Learned estimates of DFT results for possibly hypothetical materials

amorphous Ge16Al21Si8Se55 was studied in ML-r2SCAN+D3 (remark: a learned potential made the glass), where its formation energy E_f equals -0.6 eV/atom. amorphous Si79Y21 oxynitride with 37% N was studied in ML-r2SCAN (remark: a learned potential made the glass), where its formation energy E_f equals -2.3 eV/atom. Within ML-r2SCAN, amorphous Sb oxynitride with 29% N (remark: a learned potential made the glass) is found to have a formation energy E_f of -1.2 eV/atom. a-Si-Se-Ge-Te-Ga (25 at.% Se, 21 at.% Ge, 15 at.% Te and 5 at.% Ga, balance Si) was studied in ML-r2SCAN+D3 (remark: a learned potential made the glass), where its formation energy E_f equals -0.1 eV/atom. Within ML-r2SCAN, a-SrSiON (24.4 at.% Sr, 20.8 at.% Si, 32.9 at.% O and 22 at.% N) (remark: a learned potential made the glass) is found to have a formation energy E_f of -2.3 eV/atom. Within ML-r2SCAN+D3, amorphous Si25Sb6Se69 (remark: a learned potential made the glass) is found to have a formation energy E_f of -0.3 eV/atom. amorphous Ga18Sb5S62Se15 was studied in ML-r2SCAN+D3 (remark: a learned potential made the glass), where its formation energy E_f equals -0.2 eV/atom. a-Se-S-Ge-Ga (15 at.% S, 15 at.% Ge and 5 at.% Ga, balance Se) was studied in ML-r2SCAN+D3 (remark: a learned potential made the glass), where its formation energy E_f equals -0.1 eV/atom.